Formula; Space group; Case; Theory; Remark; Result
AlAs (001) contacted by TiSi; -; -; ML-DFT-r2SCAN; -; interface energy 1.09 J/m^2
Al2AsP; R3m, rhombohedral; neutral Al vacancy defect, aluminum-rich environment; ML-r2SCAN+rVV10; -; E_form 5.13 eV
MgSeO4; Cmcm; interstitial H; ML-DFT-HSE06; further charges may be stable; (-1/0) CTL above the VBM 3.43 eV
SrScAlS2O2; P-1, triclinic; -; ML-DFT-r2SCAN; -; CBM effective mass 1.90 m_e
ZrVP; Pnma, orthorhombic; (102) facet; ML-r2SCAN+rVV10; -; surface energy per unit area 2.57 J/m^2
Ba2SrUW2O12; P1, triclinic; -; ML-DFT-r2SCAN; -; static dielectric constant ε0 14.2
Li2BaNb4O12; P1, triclinic; -; ML-DFT-r2SCAN; without LO-TO splitting; highest Γ-point phonon frequency 916 cm^-1
Ca3Cu2Zn2Sb4; P-3m1, trigonal; -; ML-DFT-r2SCAN; -; estimated band-gap energy 0.00 eV